These calculated values have been blurred a little, so none is exact.

The table lists the approximate DFT-HSE06 E_rel of the interface interstitial vs. the main interface site for an interstitial Cu atom at the Si0.75Ge0.25-on-Si(001) interface (at a coverage of 1.69 × 10¹⁴ atoms cm⁻²) (remark: the alloy is an ordered stand-in) as 0.05 eV.
Within the approximate DFT-r2SCAN approximation, the lowest energy found at a separation of 3.96 Å relative to the nearest-neighbor pair (charge state 0) for the F_O–N_O complex in corundum (aluminium oxide) takes the value 0.30 eV.
Method: approximate r²SCAN+rVV10; property: work of separation W_sep; structure: a BiAlO3(11-20) [R3c]/CaF2(110) [Fm-3m] junction; value: 1.65 J/m².
Question: For Ru migration by the vacancy mechanism in Ag (Fm-3m, fcc, on Ag's site, paired with a vacancy of Ag), what is the max. ETS over solute jumps in approximate DFT-r2SCAN? Answer: about 0.96 eV.
The approximate DFT-r2SCAN number for the upper-bound estimate of the three-dimensional migration energy barrier of interstitial Zr (Zr_i) diffusion in hexagonal zinc(II) oxide (P63mc, wurtzite, 4+ charge state) (remark: In r2SCAN another form that isn't compact lies up to 0.4 eV below the one that the barrier counts from) is about 1.5 eV.
For sample 1 of the junction between amorphous Ti0.62(Si,Ge)0.38 and the underlying Si0.5Ge0.5 with one S atom in an interstice of the film (site 3, coordination shell of 2 Ti, 3 Ge and 1 Si), we find the approximate r²SCAN (VASP, relaxed) change in electron barrier height (ΔΦB,n) to be 0.04 eV.
In this work, the metastable trap level Et − Ev (1+/0) for the Sr_Hf–V_O complex in o-hafnium dioxide (Pca21) at the approximate DFT-r2SCAN level is about -0.07 eV.
